A fitted model's guesses for known or invented materials

RbTl4Cl5 (Immm, No. 71) / ML-r2SCAN+rVV10 / m_e*: 0.53 mₑ
K4Na2PuSbSeS5 (P2/m, No. 10) / ML-r2SCAN+rVV10 / m_e*: 13.3 mₑ
NpSiGeAuO6 (P-1, No. 2) / ML-DFT (r2SCAN) / m_e*: 3.0 mₑ
dilithium molybdate (Li2MoO4) (Cmcm, No. 63) / ML-DFT (r2SCAN) / m_e*: 4.6 mₑ